Estimates, from a fitted model

# ML-estimated thermal expansion coefficient [10⁻⁶ K⁻¹]; ML-estimated bulk modulus B [GPa]; ML-estimated Debye temperature Θ_D [K]; ML-estimated melting temperature T_m [K]
Zr2CTe | 9 143 410 2600
tetragonal Ba2NiN2 [I4/mmm, no. 139] | 18 52 240 1400
MnAl2PbSeO7 | 9 63 340 1300
ErNbO4 | 8 180 430 2100
LaScS3 | 12 79 330 1800
HO2V | 13 131 590 1500
TePd2O6 | 7.5 167 400 1200
Hf5O8 | 7.4 199 430 2500
Sb0.99Ru0.01 | 12 41.3 210 820
tetragonal Cd2Zn3As2O2 [I4/mmm, no. 139] | 14 76 250 1200
Eu2FeH6 | 17 50.1 360 1100
RbTa2NdO7 | 10 91 360 1900
Ba0.02Sr1.98PdO3 | 10 110 430 2000
Tl4SiC4 | 14 49.7 180 810
Ho6FeHg2 | 13 62 190 1300
Au0.9Pd0.1 | 15 172 170 1300